Surrogate-model predictions

At the surrogate r2SCAN level, vacancy-mediated copper diffusion in SiC (F-43m) (3C, on Si's site, paired with a vacancy of Si, charge -2) shows a rate-limiting migration barrier of 3.46 eV.
At the estimated HSE06 level, Re on Hf's site next to a vacancy of Hf in HfO2 (Pca21) shows a fixed-charge binding energy (q = -5) of -0.37 eV.
At the surrogate HSE06 level, a complex of Sr replacing a Ga atom and an extra, interstitial Ni atom in wurtzite GaN shows a pair binding energy (Sr_Ga(-1) + Ni_i(+2) → Sr_Ga–Ni_i(+1)) of 1.47 eV.
According to surrogate hybrid DFT (HSE06), the complex formed by vanadium at an interstitial site and a substitutional Al atom in diamond cubic Si (Fd3̄m, No. 227) (remark: shallow levels aren't counted) has an E(1+/0) - E_VBM of 0.88 eV.